Estimated by a model fitted to DFT

The zinc–titanium complex (Zn(C)–Ti(Si)) in beta-SiC was studied in estimated HSE06 (remark: shallow levels aren't counted), where its ε(-/2-) − E_v equals 1.82 eV. Interstitial Li next to interstitial Ni in α-quartz GeO2 [P3121] was studied in surrogate HSE06, where its binding energy (positive means attraction) for Li(i)^{+} + Ni(i)^{0} -> (Li(i)-Ni(i))^{+} equals 0.21 eV.